Within ML-r2SCAN meta-GGA, SrCaRhAg (Amm2) is found to have a formation enthalpy of -0.27 eV atom⁻¹.
Ca4GeTe2 (#122) was studied in ML-r2SCAN+rVV10, where its formation enthalpy equals -1.37 eV atom⁻¹.
glassy tin tellurium gallium oxide (Te/(Sn+Te+Ga) = 0.12, Ga/(Sn+Te+Ga) = 0.07) was studied in ML-r2SCAN meta-GGA (remark: a learned potential made the glass), where its DC dielectric constant equals 14.8.
The Li(Cd) defect in BeCdTe2 (#33) was studied in ML-r2SCAN with HSE06 band edges (remark: further charges may be stable), where its (-1/0) acceptor level above the valence band equals 0.10 eV.